Estimated by a model fitted to DFT

{"formula": "Fdd2 PdF4(100) covered by P4_2/mnm SnO2(110)", "xc": "ML-r²SCAN+rVV10", "interface separation energy [J/m^2]": 1.2}
{"formula": "P-3m1 CaO2H2(0001) covered by P3m1 CuScS2(11-20)", "xc": "ML-r²SCAN+rVV10", "interface separation energy [J/m^2]": 0.6}